Estimates from a network trained on simulations for real and hypothetical materials (not calculations).

C6H4AgN5 (P-1)
functional: ML-r²SCAN+rVV10 and r²SCAN
largest ωLO among the polar modes: 3144 cm-1